Approximate values from a learned model (not calculations)

We ran ML-r2SCAN meta-GGA on a (021)-oriented surface of P2 Rb2 in #55 and found that its ionization potential is 1.7 eV.
When a (10-17)-oriented surface of S3 Ti4 in #166 is calculated with ML-r2SCAN meta-GGA, the adsorption energy of Cl by r2SCAN is -2.8 eV.
When K replacing Ba in Ba1 Cu1 Te3 Y1 in #63 is calculated with ML-HSE06 hybrid DFT (remark: further charges may be stable), the transition level above valence band (0/-1) is 0.0 eV.
When ditellurium bromide in #62 is calculated with ML-HSE06 hybrid DFT, the electronic permittivity is 11.
We ran ML-r2SCAN+rVV10 with HSE06 band edges on the aluminum (110)/monolayer hafnium diselenide junction (remark: this method failed a lab check) and found that its electron barrier is 0.2 eV.
We ran ML-HSE06+SOC on In0.5Ga0.5P/In0.5625Al0.4375As0.6875P0.3125 on GaAs(001) (remark: this method failed a lab check) and found that its hole barrier from the first layer into the second is -0.3 eV.
When a (011)-oriented surface of Be1 Ge1 O1 Se2 in #19 (from the bulk band edges) is calculated with ML-HSE06 hybrid DFT, the ionization potential is 6.7 eV.
When the tin (101)/monolayer zirconium trisulfide junction is calculated with ML-r2SCAN+rVV10 with HSE06 band edges (remark: this method failed a lab check), the electron barrier is 0.1 eV.
When a (100)-oriented surface of Au1 S1 Sc2 in #63 is calculated with ML-r2SCAN meta-GGA, the surface energy is 1.2 J/m².
When Gd8Ga7AlO24 in P-1 is calculated with ML-r2SCAN meta-GGA, the mean electron effective mass is 1.0 electron masses.
We ran ML-r2SCAN meta-GGA on N4 Sc1 Ta3 in #221 and found that its shear modulus is 151 GPa.
We ran ML-r2SCAN meta-GGA on a (10-1)-oriented surface of barium magnesium tungstate in #14 (from the bulk band edges) and found that its ionization potential is 6.2 eV.
We ran ML-r2SCAN+rVV10 on Na2IrH7 in C2/c and found that its hole mass is 4 m_e.
We ran ML-r2SCAN meta-GGA on lithium oxybromide in #62 and found that its formation energy is -1.8 eV per atom.
When amorphous Al42Si38La20 oxide is calculated with ML-HSE06 hybrid DFT (remark: a learned potential made the glass), the predicted gap with tail states is 5.6 eV.
We ran ML-HSE06+SOC on GaAs/Al0.375Ga0.625As0.125P0.875 on GaP(001) (remark: this method failed a lab check) and found that its hole barrier from the first layer into the second is 0.8 eV.
We ran ML-r2SCAN meta-GGA on Y3InAs2Te2 in R-3m and found that its plasma frequency is 1.2 eV.
When the gold (111)/monolayer platinum ditelluride junction is calculated with ML-r2SCAN+rVV10 with HSE06 band edges (remark: this method failed a lab check), the electron barrier is 0.7 eV.
When Ca3MgS4 in P4/mmm is calculated with ML-r2SCAN+rVV10, the mean electron effective mass is 0.5 electron masses.
When Fm-3m Pb(111) on C2/c CaAl4O7(11-1) is calculated with ML-r2SCAN+rVV10 with HSE06 band edges (remark: this method failed a lab check), the electron barrier is 2.4 eV.
We ran ML-r2SCAN with HSE06 band edges on La replacing Ba in Ba1 Ge1 O8 P2 in #12 (defect formation energy minimized over growth conditions) (remark: further charges may be stable) and found that its formation energy with Fermi level in mid gap is 0.8 eV.
When amorphous S21Ge15V54Se10 is calculated with ML-r2SCAN+D3 (remark: a learned potential made the glass), the predicted gap without tail states is 2.3 eV.
We ran ML-r2SCAN+D3 on a-Se₀.₈₈Ga₀.₀₇Si₀.₀₅ (remark: a learned potential made the glass) and found that its predicted gap without tail states is 1.5 eV.
We ran ML-r2SCAN meta-GGA on a (101)-oriented surface of B1 Fe2 Mn1 in #62 and found that its work function is 4.0 eV.
When As1 Si3 Y2 in #127 is calculated with ML-r2SCAN meta-GGA, the formation energy is -0.7 eV per atom.
We ran an ML model of a dielectric-dependent hybrid+SOC on a β-Al₁.₅In₀.₅O₃/β-Ga₂O₃ heterostructure, strained to β-Al₀.₇₅Ga₁.₂₅O₃ (−201) (remark: this method failed a lab check) and found that its electron barrier from the first layer into the second is -0.9 eV.
When Al1 Cu4 Ga3 Se8 in #81 is calculated with ML-HSE06 hybrid DFT, the electronic permittivity is 7.4.
When NaPt3Si2 in Imma is calculated with ML-r2SCAN meta-GGA, the plasma frequency is 3.7 eV.
We ran ML-r2SCAN+rVV10 on a-Si₀.₆₆Ti₀.₃₄Ox (remark: a learned potential made the glass) and found that its formation energy is -3.0 eV/atom.
We ran ML-r2SCAN meta-GGA on a (310)-oriented surface of Cs2 Ta1 Te3 in #12 and found that its surface energy is 0.1 J/m².
We ran ML-r2SCAN+rVV10 on a neutral Rb vacancy in Rb4HoY3Te8 in R-3m (Rb-rich) and found that its formation energy is 2.9 eV.
We ran an ML model of the study of adsorption in HSE06+D4 (starting from r2SCAN's structures) on a (100)-oriented surface of Cu1 Ti3 Tl1 in #221 and found that its adsorption energy of NH3 by HSE06+D4 is -1.4 eV.